Estimates, from a fitted model

For each compound: ML-estimated enthalpy of formation [eV per atom]; ML-estimated thermal conductivity [W/(m K)]; ML-estimated hardness [GPa]; ML-estimated atomic volume [Å³]
Cl2Cs4S | -1.79 0.47 0.53 40
Ag2FeGeS4 | -0.42 0.78 2.31 21
Al2EuH8 | -0.26 4.5 3.90 11.4
AsH2O4 | -1.20 3.0 2.69 10.6
AuBr4Cs | -0.88 0.39 0.56 36
H5Nb | 0.05 16 2.95 7.8
As2Er3F3H14O15 | -1.89 1.4 2.03 9.7
HoIO | -3.01 3.1 3.14 23
Au3Hf | -0.53 36 2.73 17.6
La0.9Dy0.1CuO2.012 | -2.56 3.5 4.41 17.4
TiZn13 | -0.11 36 3.60 15.0
BiCr2FeH2O7 | -1.71 2.5 7.6 10.2
FeMoS4 | -0.60 5.3 3.01 19.6
MgTa2 | 0.07 17 4.69 19.0
RbIF2 [Pnma] | -1.95 0.8 0.81 24
CeGa3 [Pm-3m, #221] | -0.59 18 2.89 21
Cl3In | -1.40 1.7 0.68 27
BeSeO4 | -1.54 11 4.21 12.4
K0.04Rb0.96F | -2.88 1.6 0.349 23
AsI5 | -0.06 0.64 0.57 41
Gd2N2O2Ru [P-3m1, #164] | -2.00 5.3 9.5 13.1
AlGe2Pd [Fm-3m, #225] | -0.36 25 4.23 16.7
H6MoNiO7 | -1.29 2.0 2.40 9.5
HoPt [Pm-3m, #221] | -1.17 35 2.80 21
LiRh5 | -0.07 69 1.87 13.6
B11La | -0.34 80 33.4 8.6
ScCu4 | -0.20 66 3.22 13.5
NF3 [P213] | -0.58 1.8 0.57 15.8
MnFePd6 | -0.23 32 2.68 14.6
GeCu | 0.00 53 3.81 15.1
Nd2O4Sr | -3.53 1.9 6.0 15.9